Estimated by a model fitted to DFT

Within ML-estimated DFT-HSE06, the (Ga_{Ge}–Mg_{Ge}) defect complex in alpha-quartz germanium oxide (space group P3121, #152) is found to have a binding energy for Ga_{Ge}^- + Mg_{Ge}^- -> (Ga_{Ge}–Mg_{Ge})^2- (> 0 is attractive) of -0.17 eV.

The (V_{Si}–Na_{i}) defect complex in 4H-carborundum was studied in ML-DFT-HSE06, where its binding energy for V_{Si}^2- + Na_{i}^+ -> (V_{Si}–Na_{i})^- (> 0 is attractive) equals 2.67 eV.